Approximate values from a learned model for possibly hypothetical materials (not first-principles results).

According to ML-r2SCAN meta-GGA, BaCaSn (Pnma) (remark: without LO-TO splitting) has a highest-frequency Γ mode without LO–TO splitting of 174 cm-1.